Machine-learning estimates for known or invented materials (not calculations):

formula & functional & remark & result \\
\hline
KTaxNb1−xO3 (x = 0.25)/LaScxLu1−xO3 (x = 0.75) heterojunction, (001) orientation, at the in-plane lattice constant of LaScO3 & an ML model of a dielectric-dependent hybrid+SOC & this method failed a lab check & ΔEv (KTa0.25Nb0.75O3 relative to LaSc0.75Lu0.25O3) -0.01 eV \\
AgNbO3/CaxPb1−xZrO3 (x = 0.5) heterojunction, (001) orientation, at the in-plane lattice constant of KTaO3 & an ML model of a dielectric-dependent hybrid+SOC & this method failed a lab check & ΔEv (AgNbO3 relative to Ca0.5Pb0.5ZrO3) -0.33 eV \\
BaxSr1−xZrO3 (x = 0.5)/KNbO3 heterojunction, (001) orientation, at the in-plane lattice constant of Sr0.5Pb0.5Hf0.5Sn0.5O3 & an ML model of a dielectric-dependent hybrid+SOC & this method failed a lab check & ΔEv (Ba0.5Sr0.5ZrO3 relative to KNbO3) -0.66 eV \\
SrSnxTi1−xO3 (x = 0.5)/NaTaxSb1−xO3 (x = 0.5) heterojunction, (001) orientation, at the in-plane lattice constant of AgNbO3 & an ML model of a dielectric-dependent hybrid+SOC & this method failed a lab check & ΔEv (SrSn0.5Ti0.5O3 relative to NaTa0.5Sb0.5O3) 0.26 eV \\